Output of a DFT surrogate for real and hypothetical materials.

cubic germanium telluride (100)/hafnium dihydride (101) | ML-r²SCAN+rVV10 (remark: this method failed a lab check) | work of separation 1.32 J m⁻²
film of sodium chloride (100) on silicon(111), fit 2 | ML-r²SCAN+rVV10 with HSE06 band edges | VBO (NaCl − Si) -4.05 eV
Zr2Pt2GaSb (I-42d), Ge on Sb's site | ML-hybrid DFT (HSE06) (remark: further charges may be stable) | acceptor ionization energy (−/0) 0.03 eV
NiCo2Cl6 (P42/mnm) | ML-r²SCAN+U and HSE06 | static relative permittivity 5.88
Na2Zr (P6/mmm, hexagonal), (10-11) surface plane | ML-DFT (r2SCAN) | electron work function 2.87 eV
Bi2K6Te (Cm, monoclinic) | ML-r²SCAN+rVV10 | estimated E_gap 0.43 eV
AuCsTe (R-3, rhombohedral) | ML-HSE06 with spin-orbit coupling where it matters, averaged at 300 K | HSE06 mean hole effective mass mh* 0.70 m_e
two-layer Nb3Cl8 slab | ML-r²SCAN+rVV10 (remark: this method failed a lab check) | work of separation 0.232 J m⁻²
WOS (I-4, tetragonal), (S_O + O_S) defect complex, charge: 0 | ML-r²SCAN+rVV10 | antisite pair formation energy (nearby sites) 2.53 eV
a-Fe61Ge20Nb19 | ML-DFT (r2SCAN) (remark: a learned potential made the glass) | formation energy E_f 0.02 eV/atom
Ir12NiCuSc4Y4 (I4mm, tetragonal), (112) surface plane | ML-DFT (r2SCAN) | electron work function 3.80 eV
Mg2HgCd2Se5 (I-4m2), (1110) surface, from the bulk band edges | ML-r²SCAN+rVV10 | IP 5.93 eV